Estimated by a model fitted to DFT

BaAg$_{2}$(011) grown on TiW(100) [bcc (100)] was studied in estimated r²SCAN+rVV10, where its work of separation equals 1.79 J/m².
FeAl$_{3}$Si$_{2}$(001) grown on FeAs$_{2}$(101) was studied in estimated r²SCAN+rVV10 (remark: this method failed a lab check: work of separation), where its work of separation equals 2.78 J/m².
NaCl(100) grown on NdN(100) was studied in estimated r²SCAN+rVV10, where its work of separation equals 0.42 J/m².
the tetragonal zirconia-structured ZrO$_{2}$(001)/Ni(001) interface was studied in estimated r²SCAN+rVV10 (remark: this method failed a lab check: a work of adhesion's change between two substrates), where its work of separation equals 1.71 J/m².
Within estimated r²SCAN+rVV10, Fddd TiSi2(010) on R-3m GaGeTe(0001) (remark: this method failed a lab check: work of separation) is found to have a work of separation of 0.47 J/m².
Cd(0001) grown on Pt$_{3}$Ge$_{2}$(100) was studied in estimated r²SCAN+rVV10, where its work of separation equals 2.27 J/m².
Zr$_{3}$Ge(100) grown on ScB$_{2}$(11$\bar{2}$0) was studied in estimated r²SCAN+rVV10, where its work of separation equals 4.23 J/m².
Within estimated r²SCAN+rVV10, Bi(01$\bar{1}$2) grown on Sn(100) is found to have a work of separation of 0.79 J/m².